Machine-learning estimates, not calculations

* Pm-3m LaCd(110) on P-1 Mg2V2O7(001): estimated r2SCAN+rVV10 (remark: this method failed a lab check: work of separation) work of separation 1.66 J/m²
* Ir(110) [Fm-3m] on Cu(110) [Fm-3m]: estimated r2SCAN+rVV10 work of separation 4.19 J/m²
* ThOTe(001) [P4/nmm] on LaSeF(10-10) [P6_3/mmc]: estimated r2SCAN+rVV10 work of separation 0.65 J/m²
* TbHg(100) [Pm-3m] on LuRh2(111) [Fd-3m]: estimated r2SCAN+rVV10 work of separation 3.69 J/m²
* P42/mnm RuO2(110) on I-42m Cu2CdSnTe4(001): estimated r2SCAN+rVV10 (remark: this method failed a lab check: work of separation) work of separation 0.78 J/m²
* P6/mmm SrPd5(11-21) on Fd-3m LaNi2(111): estimated r2SCAN+rVV10 work of separation 3.33 J/m²
* Ag2BaGeS4(001) [I-42m] on BeSiN2(010) [Pna2_1]: estimated r2SCAN+rVV10 work of separation 1.08 J/m²
* CoPt(101) [P4/mmm] on Y2BiO2(001) [I4/mmm]: estimated r2SCAN+rVV10 work of separation 3.13 J/m²
* Co2AlSi2(0001) [P-3m1] on TlSbTe2(0001) [R-3m]: estimated r2SCAN+rVV10 (remark: this method failed a lab check: work of separation) work of separation 0.47 J/m²
* Pbam Ru5Si3(010) on Fm-3m PbS(100): estimated r2SCAN+rVV10 (remark: this method failed a lab check: work of separation) work of separation 1.75 J/m²
* SrTiO3(110) [Pm-3m] on InSb(110) [F-43m]: estimated r2SCAN+rVV10 work of separation 0.55 J/m²
* InGaSb2(001) [P-4m2] [zincblende (100)] on AgCl(100) [Fm-3m]: estimated r2SCAN+rVV10 work of separation 0.7 J/m²
* P63/mmc Ru(10-10) on I41md TaP(101): estimated r2SCAN+rVV10 work of separation 4.58 J/m²
* SrGa4(112) [I4/mmm] on AuSn4(001) [Ccce]: estimated r2SCAN+rVV10 work of separation 1.12 J/m²
* Co(100) [Fm-3m] on Cu6Sn5(001) [C2/c]: estimated r2SCAN+rVV10 work of separation 2.93 J/m²
* WC(10-11) [P-6m2] on Fe4N(100) [Pm-3m]: estimated r2SCAN+rVV10 work of separation 5.36 J/m²
* Yb(100) [Fm-3m] on SrZrN2(10-14) [R-3m]: estimated r2SCAN+rVV10 (remark: this method failed a lab check: work of separation) work of separation 1.05 J/m²
* Pm-3m MgAu(100) on P42/m PdS(001): estimated r2SCAN+rVV10 (remark: this method failed a lab check: work of separation) work of separation 2.67 J/m²
* SrHg(110) [Pm-3m] on PtTe(0001) [R-3m]: estimated r2SCAN+rVV10 work of separation 1.25 J/m²
* PdSi(011) [Pnma] on W2B(101) [I4/mcm]: estimated r2SCAN+rVV10 work of separation 4.31 J/m²
* P63/mmc Lu(0001) on P-4m2 Si3Ge(210) [diamond structure (310)]: estimated r2SCAN+rVV10 (remark: this method failed a lab check: work of separation) work of separation 3.13 J/m²
* IrAs3(110) [Im-3] on Ag2ZnSiO4(010) [Pc]: estimated r2SCAN+rVV10 work of separation 1.26 J/m²
* Fm-3m Cu(111) on R-3m KErS2(0001): estimated r2SCAN+rVV10 (remark: this method failed a lab check: work of separation) work of separation 0.37 J/m²
* Y2BiO2(001) [I4/mmm] on HfSiS(001) [P4/nmm]: estimated r2SCAN+rVV10 work of separation 1.78 J/m²